Surrogate-model predictions

We ran estimated r2SCAN+rVV10 on the orthorhombic CdP₂ (110)/orthorhombic CaCl₂ (110) interface and found that its work of separation is 0.32 J/m².

We ran estimated r2SCAN+rVV10 on the orthorhombic ScGe (010)/hexagonal Re (101̄1) interface and found that its work of separation is 3.87 J/m².

We ran estimated r2SCAN+rVV10 on the face-centered cubic Au (100)/L21 Co₂MnGe (100) interface and found that its work of separation is 3.69 J/m².

We ran estimated r2SCAN+rVV10 on the tetragonal CoSn₂ (101)/tetragonal Ba₂SnO₄ (001) interface (remark: this method failed a lab check: work of separation) and found that its work of separation is 0.67 J/m².